Estimated by a model fitted to DFT

We ran surrogate r2SCAN+rVV10 on Ti5Si3(10-10) (P6_3/mcm)/CuInTe2(110) (I-42d) (remark: this method failed a lab check: work of separation) and found that its ideal work of separation is 2.14 J/m².